Mg1 O4 Te1 (I4_1/a) by ML-r2SCAN+U → elastic modulus 149 GPa
Fe1 In1 Sn3 (P4_2/mnm) by ML-r2SCAN+rVV10 → localized surface plasmon resonance quality factor −ε1/ε2 at 633 nm 0.3
Cr1 Se4 Ti1 V1 (Cm) by ML-r2SCAN+U and PBEsol+U → maximum longitudinal piezoelectric strain coefficient 3 pC/N
La1 O7 Zr16 (I422) by ML-r²SCAN → cohesive energy per atom 6.5 eV atom⁻¹
As2 S2 Te1 (Pnn2) by ML-r2SCAN with spin–orbit coupling → r2SCAN gap with SOC 1.1 eV
H9 Ir2 Li3 (P6_3/mmc) by ML-r²SCAN → elastic tensor component C11 89 GPa
Ag1 Al1 O6 Ti2 (C2/m) by ML-HSE06 → estimated smallest direct band-gap energy Eg,dir 3.7 eV
Rh5AsP2 (I4/mmm) by ML-r²SCAN → B 169 GPa
Ba1 In3 O7 Y1 (Cmm2) by ML-r²SCAN → electron polaron effective mass 0.5 m0
Al2 Sb1 Se4 (P4/nnc) by ML-r2SCAN+rVV10 → cohesive energy per atom 3.8 eV atom⁻¹
BaPtAsO6 (P312) by ML-r²SCAN → Debye temperature from the mean phonon frequency 703 K
Bi2 Ca1 Mg1 Se5 (Cmc2_1) by ML-r2SCAN shifted to the HSE06 gap → index of refraction along c at a wavelength of 589 nm 3.6
Cr1 Sn10 W1 Y12 (Pnma) by ML-r²SCAN → E(lowest non-FM order) − E(FM) -11 meV per magnetic atom
N2 Pd1 Ti2 (I4/mmm) by ML-r²SCAN → DOS at the Fermi level 0.37 per eV per atom
Hf4MnNi3Pt8 (R-3m) by ML-r²SCAN → colour parameter L* 78
Au1 Mg4 Pt3 Sr2 (Pm) by ML-r²SCAN → sound velocity vT (shear mode) 1.8 km s⁻¹
P1 S1 Y1 Zn1 (R-3m) by ML-r2SCAN+rVV10 → atomic volume 22 Å^3/atom
Ni1 Zn1 Zr4 (P4/mcc) by ML-r²SCAN → elastic tensor component C44 27 GPa
N1 Ti1 V2 (C222_1), neutral nitrogen vacancy by ML-r²SCAN → net magnetic moment of the vacancy supercell relative to the pristine supercell 0.00 Bohr magnetons
F7 Na3 Zn2 (I4/mmm) by ML-r²SCAN → vibrational Helmholtz free energy at 600 K -118 meV per atom
La12 Sb17 Sn3 (P2/m) by ML-r²SCAN → ρ 6.6 g/cm^3
In2 N11 Ru2 Sr8 (I4/mmm) by ML-r²SCAN → Eb (hole polaron) 97 meV
Ca2 Cd1 Se4 Sr1 (I-4) by ML-r2SCAN+rVV10 shifted to the HSE06 gap → E_onset (direct absorption, α = 1/μm) 3.2 eV
LaRu5Al4 (P4/mmm) by ML-r²SCAN → elastic tensor component C33 253 GPa
Co1 Hf1 Ru1 Ti1 (F-43m) by ML-r²SCAN → absorptive part of the interband relative permittivity at 3 eV 23
Ag1 Al1 Li6 (P4/mmm) by ML-r²SCAN → absorptive part of the interband relative permittivity at 3 eV 2.7
In1 S3 (P1) by ML-r2SCAN+rVV10 → estimated volume deformation potential of the minimum direct band gap 0.0 eV
V3Si (111) grown on Ti6O (0001) by ML-r2SCAN+rVV10 → contact potential difference Φ(V3Si) − Φ(Ti6O) -0.5 eV
Cu2 Pt2 Sn1 (Imm2) by ML-r²SCAN → B 171 GPa
AcO2 (C2/m), (001) surface by ML-r²SCAN → average surface stress (fxx + fyy)/2 (positive in tension) 2.7 N/m
Ba1 O8 P2 Sn1 (C2/m), oxygen-site ruthenium by ML-r2SCAN with HSE06 band edges (remark: further charges may be stable) → (1-/0) level's depth below the conduction band minimum 1.9 eV
HfFe2Si2 (I4/mmm) by ML-r²SCAN → minimum plasma frequency 3.1 eV